# Surrogate-model predictions for materials that may not exist (not calculations)

[ML-r2SCAN + SOC] C2H30ZnO18Se2 (space group R-3): valence-band spin-splitting strength α_v = 0.000 eV Å
[ML-r2SCAN + SOC] Tl3LaCl6 (space group #3): k-linear conduction-band spin-splitting coefficient = 0.282 eV Å
[ML-DFT (r2SCAN)] ScTiRh2SbTe (space group #115): cohesive energy with SOC = 5.0 eV/atom
[ML-r2SCAN+U shifted to the HSE06 gap] CaSSiO5 (space group #2): photovoltaic efficiency limit of a 0.5 μm film from direct optical transitions = 0 %
[ML-DFT (r2SCAN)] Mn2RhAuN (space group #123): predicted band gap with SOC = 0.0 eV
[ML-r2SCAN with HSE06 band edges] CsKMo3O10 (space group #2), Cs-on-K antisite (CsK), in the growth that favours it most (remark: further charges may be stable): defect formation energy at the valence band maximum (q = +1) = -0.9 eV
[ML-r2SCAN+rVV10] Au4Sb2S3 (space group #12): −Re(ε)/Im(ε) at a wavelength of 633 nm = 0.1
[ML-DFT (r2SCAN)] Ti2Pd2InBi (space group I-42d): Poisson ratio = 0.34
[ML-DFT (r2SCAN)] NiMgO2 (space group #11): spacing of the two lowest conduction bands in the spin channel of the CBM = 0.0 eV
[ML-DFT (r2SCAN)] NiCu4Al (space group #174): degree of spin polarisation at the Fermi energy = -6 %
[ML-r2SCAN shifted to the HSE06 gap + SOC] RhIrSb2Se2 (space group P21): birefringence (λ = 589 nm) = 0.21
[ML-r2SCAN+rVV10] Co(0001) on N-ended Ta2N(−12−11) (ε-Fe2N structure) (remark: this method failed a lab check): work of adhesion W_ad (at most 2γ_metal) = 3.6 J/m^2
[ML-HSE06, of the electrons alone, at long wavelengths] defect chalcopyrite zinc indium telluride: optical refractive index = 2.9
[ML-DFT (r2SCAN)] Sr2AgGa7 (space group P-4m2): interband ε_2 at 0.5 eV = 53
[ML-DFT (r2SCAN)] PaCo3 (space group R-3m): current spin polarisation P = 12 %
[ML-DFT (r2SCAN)] Ca2HfTiSi2O10 (space group #2): IR intensity summed over all modes = 17961 km/mol